# Machine-learning estimates for real and hypothetical materials (not first-principles results)

Within ML-r2SCAN+rVV10, P63/mmc InGaO3(11-20) on a P42/mnm TaO2(110) substrate (remark: this method failed a lab check) is found to have an interfacial work of separation of 1.97 J/m2. Within ML-RPBE, the (10-10) surface of Hf in P63/mmc is found to have a ΔE_S (RPBE) of -3.35 eV. A magnesium dopant on an indium site in In3 O4 P1 in P63, hexagonal was studied in ML-r2SCAN with HSE06 band edges (remark: further charges may be stable), where its transition level ε(+1/0) measured from the VBM equals 0.69 eV. Within ML-DFT-HSE06, Co1 Cu1 Ni4 in P4/mmm, tetragonal is found to have an estimated energy band gap of 0.00 eV. Within ML-r2SCAN+rVV10, Fm-3m NaF(100) on Pnma BaI2(101) (remark: this method failed a lab check) is found to have an interfacial work of separation of 0.20 J/m2. Within ML-DFT-r2SCAN, MgZn4Se5 in I-4 is found to have an estimated energy band gap of 2.12 eV. Within ML-HSE06 + SOC, the junction between Ge and GaAs0.25P0.625Sb0.125 (substrate: Si0.75Ge0.25(001)) (remark: this method failed a lab check) is found to have a conduction band step from the first layer to the second layer of 0.11 eV. I6 S1 Se3 Sr1 in R-3m, rhombohedral was studied in ML-r2SCAN+rVV10, where its mh* equals 2.04 m_e. the junction between PbHf0.75Ti0.25O3 and CaZrO3 (substrate: LaScO3(001)) was studied in an ML model of a dielectric-dependent hybrid + SOC (remark: this method failed a lab check), where its conduction band step from the first layer to the second layer equals 1.61 eV. Within ML-r2SCAN+U, with HSE06's ε∞, RbGdNiO3 in Cmcm is found to have a static dielectric constant κ of 11.6. a (010)-oriented Rb4 Sr1 Te4 Zn1 surface in I222, orthorhombic was studied in ML-r2SCAN+rVV10, where its ionization potential (IP) equals 3.76 eV. Ge18H12O14In2 in P-1 was studied in ML-r2SCAN+rVV10, where its shear modulus μ equals 11.7 GPa. Within ML-DFT-r2SCAN, largely disordered La on amorphous Al2O3 (remark: a learned potential made the glass) is found to have an ideal work of separation with unrelaxed surfaces of 3.67 J/m2. Within ML-r2SCAN on a learned potential's paths, magnesium vacancy migration in Ba2 Mg1 O3 in C2/c, monoclinic (ion charge: 2, path: the easiest) is found to have a diffusion barrier of 3.12 eV. Within ML-DFT-r2SCAN, B and Li on each other's sites in LiB2 in P6/mmm (charge: 0) is found to have an energy required to interchange two atoms on nearby lattice sites of 5.09 eV. FeSi-type RhSi(001) covered by W(110) was studied in ML-r2SCAN+rVV10 (remark: this method failed a lab check), where its interfacial work of separation equals 4.37 J/m2. Within ML-HSE06 on a learned potential's paths, copper interstitial migration in Cu1 Ga1 Te4 Zn2 in Pc, monoclinic (ion charge: 1, path: the easiest) is found to have a diffusion barrier of 0.23 eV. (Ti0.54Zr0.38Si0.08)O2 glass was studied in ML-r2SCAN+rVV10 (remark: a learned potential made the glass), where its Young modulus equals 124 GPa. amorphous SiO2/HfO2 with an oxide layer of 75% Mo and 25% In was studied in ML-DFT-r2SCAN (remark: a learned potential made the glass; this method failed a lab check; the HfO2 is largely crystalline), where its gate threshold voltage shift equals -0.233 V. Within ML-r2SCAN+rVV10 with HSE06 band edges, the Pnma Sb2S3(100)/F-43m CdSe(110) interface is found to have a valence band step from the substrate to the film of -0.11 eV. Within ML-DFT-r2SCAN, a (108)-oriented Ba2 C1 Fe4 P3 surface in Amm2, orthorhombic is found to have a work function φ of 3.06 eV. Within ML-DFT-r2SCAN, amorphous W<sub>0.45</sub>Al<sub>0.43</sub>Ca<sub>0.12</sub>O<sub>2.12</sub> (remark: a learned potential made the glass) is found to have a total dielectric constant (electronic + ionic) of 8.5. Mg1 Pd4 Y5 in P4/mmm, tetragonal was studied in ML-DFT-r2SCAN, where its bulk modulus equals 77 GPa. Within ML-DFT-r2SCAN, LaCu2 on AlGaN2(0001) is found to have an interfacial energy γ of 0.38 J/m2. monolayer BiOBr on VS2 was studied in ML-r2SCAN+rVV10 with HSE06 band edges (remark: this method failed a lab check), where its φBn equals 0.79 eV. Within ML-DFT-r2SCAN, Al22.1Si16.7O50.8N10.4 glass (remark: a learned potential made the glass) is found to have a form. energy of -2.66 eV per atom. Within ML-PBEsol + SOC, Mn3 Os1 V4 in Pmmm, orthorhombic is found to have a room-temperature resistivity of 17.1 uOhm cm. a (10-11)-oriented O6 Pb1 Sn2 surface in P-31m, trigonal was studied in ML-r2SCAN+rVV10, where its ionization potential (IP) equals 7.48 eV. The (211) surface of NbRh in Pm-3m was studied in ML-DFT-r2SCAN, where its work function φ equals 4.04 eV. the a-Al2Sn2O7–InP interface was studied in ML-r2SCAN with hybrid band edges (remark: a learned potential made the glass; this method failed a lab check), where its electron barrier height equals 0.38 eV. Within ML-RPBE, a (10-13)-oriented As4 Cu3 W1 surface in P-6m2, hexagonal is found to have a ΔE_N (RPBE) of 0.46 eV. amorphous Sn13Te71S16 was studied in ML-r2SCAN+rVV10 (remark: a learned potential made the glass), where its Young modulus equals 20.9 GPa.